Neural-network predictions for known or invented materials (not simulated directly)

ML-HSE06 run on C13H15NO4S in P21 finished: predicted band gap = 4.8 eV
ML-HSE06 run on Cr4NbTaRb8P2N16 in P21 finished: predicted band gap = 1.7 eV
ML-HSE06 run on C11H15N5O2 in P-1 finished: predicted band gap = 4.1 eV
ML-HSE06 run on C18H8B2Nb4O4 in P-1 finished: predicted band gap = 1.6 eV
ML-HSE06 run on Rb7HfB7C2O19 in Fdd2 finished: predicted band gap = 5.5 eV
ML-HSE06 run on Y2Ce2PoI2O9 in P1 finished: predicted band gap = 1.1 eV
ML-GW (G0W0 from HSE06) run on Ag2GeS3 in Cc finished: predicted band gap = 2.0 eV
ML-HSE06 run on PtK6F12 in R-3 finished: predicted band gap = 1.4 eV
ML-HSE06 run on Sr2Rh3Ir in P63/mmc finished: predicted band gap = 0.0 eV
ML-HSE06 run on Ti22H36Br4O12 in P-1 finished: predicted band gap = 0.8 eV
ML-HSE06 run on OsLi3O4 in Cmmm finished: predicted band gap = 2.5 eV
ML-DD-r2SCANH with spin-orbit coupling run on LiCu2TiSe4 in P-42m finished: predicted band gap = 0.9 eV